# ML estimates for real and hypothetical materials (not first-principles results)

When the a-Al0.5Ta0.5Te1.45N0.36/gallium nitride insulator-semiconductor interface is calculated with ML-r2SCAN with hybrid band edges (remark: a learned potential made the glass; this method failed a lab check), the electron barrier is 0.91 eV. When Na6Mg2AlV3WO17 in C2, No. 5 is calculated with ML-DFT-r2SCAN, the static permittivity is 10.4. When C26H18N6O12 in P-1, No. 2 (at 300 kelvin) is calculated with ML-DFT-r2SCAN, the isotopically pure lattice thermal conductivity is 1.59 W/(m K). When ScBa2O6 in Cm is calculated with ML-HSE06, on the structure from r2SCAN+U, the electronic permittivity is 3.36. We ran ML-r2SCAN+U+rVV10 and HSE06 on Sn2PtO6 in C2/m, No. 12 and found that its electronic permittivity is 4.60. We ran ML-DFT-r2SCAN on VCrSi2 in Pmc21, No. 26 and found that its bulk modulus is 141 GPa. We ran ML-r2SCAN+U on the (010) surface of CaNiO2 in Cmcm (from the bulk band edges) and found that its ionization potential is 3.08 eV. We ran ML-DFT-r2SCAN on a pair of Na_Ir and Ir_Na antisite defects in NaIr2Si2 in P4/mbm, No. 127 (charge: 0) and found that its energy to exchange two nearby atoms is 2.97 eV. We ran ML-DFT-r2SCAN on BaMg6Si2As2 in R-3m, No. 166 and found that its static permittivity is 18.8. We ran ML-DFT-r2SCAN on Ti2Cr2FeCo9CuNi9 in Cmmm, No. 65 and found that its resistivity at 300 K is 22.3 μΩ cm. When the (11-1) surface of CaLaO(AsO4) in C2/c, No. 15 (from the bulk band edges) is calculated with ML-DFT-r2SCAN, the ionization potential is 6.02 eV. We ran ML-r2SCAN+rVV10 on hexagonal magnesium diboride (10-11) on orthorhombic Ag2GeS3(100) (remark: this method failed a lab check) and found that its work of separation is 1.34 J/m².